Machine-learning estimates, not calculations

The Ge_Si–Fe_i center in 4H-silicon carbide was studied in estimated HSE, where its pairing energy (> 0 is attractive) for neutral pair from neutral constituents equals 0 eV.

Within surrogate HSE, As on In's site next to Mg on In's site in bixbyite In2O3 in Ia-3 is found to have a pairing energy (> 0 is attractive) for neutral pair from neutral constituents of 2.16 eV.

Within ML-HSE, the Si_B–Co_i center in hexagonal boron nitride is found to have a pairing energy (> 0 is attractive) for E_F at the CBM of 1 eV.

Within estimated HSE, the N_O–Be_i center in rhombohedral perovskite lanthanum aluminate is found to have a pairing energy (> 0 is attractive) for (N_O–Be_i)••• formed from N_O• + Be_i•• of 0.11 eV.

Within ML-estimated HSE, the I_O–Si_O center in tetragonal rutile tin dioxide is found to have a pairing energy (> 0 is attractive) for (I_O–Si_O)× formed from I_O• + Si_O′ of 0.92 eV.

S on O's site next to Y on Mg's site in MgO in Fm-3m was studied in estimated HSE, where its pairing energy (> 0 is attractive) for (S_O–Y_Mg)• formed from S_O× + Y_Mg• equals -0.01 eV.

The Cl_O–O_Al center in α-alumina in R-3c, #167 was studied in ML-estimated HSE, where its pairing energy (> 0 is attractive) for (Cl_O–O_Al)••• formed from Cl_O• + O_Al•• equals 0.84 eV.

Within estimated HSE, the La_Ga–Si_Ga center in β-gallium oxide in C2/m, #12 is found to have a pairing energy (> 0 is attractive) for E_F at the CBM of 0.16 eV.

Sn on Si's site next to interstitial Be in β-Si3N4 in P63/m was studied in surrogate HSE, where its pairing energy (> 0 is attractive) for (Sn_Si–Be_i)′′ formed from Sn_Si′′ + Be_i× equals 1.01 eV.

Y on Hf's site next to interstitial Mn in monoclinic HfO2 in P21/c was studied in ML-predicted HSE, where its pairing energy (> 0 is attractive) for E_F at midgap equals 0.61 eV.

The P_Si–Pd_Si center in silicon was studied in ML-predicted HSE, where its pairing energy (> 0 is attractive) for (P_Si–Pd_Si)× formed from P_Si• + Pd_Si′ equals 0.85 eV.

In on Sr's site next to interstitial Fe in tetragonal SrTiO3 in I4/mcm was studied in surrogate HSE, where its pairing energy (> 0 is attractive) for neutral pair from neutral constituents equals 0.34 eV.

Within estimated HSE, Te on N's site next to interstitial Cr in wurtzite GaN in P63mc is found to have a pairing energy (> 0 is attractive) for (Te_N–Cr_i)•• formed from Te_N• + Cr_i• of -0.29 eV.

Within estimated HSE, the Sn_Hf–Mn_i center in zircon-type hafnium silicate is found to have a pairing energy (> 0 is attractive) for (Sn_Hf–Mn_i)•• formed from Sn_Hf× + Mn_i•• of 0.36 eV.

The F_i–N_i center in gallium phosphide was studied in estimated HSE, where its pairing energy (> 0 is attractive) for (F_i–N_i)• formed from F_i• + N_i× equals 1.14 eV.

The Be_i–Li_i center in germanium was studied in estimated HSE, where its pairing energy (> 0 is attractive) for neutral pair from neutral constituents equals 0.51 eV.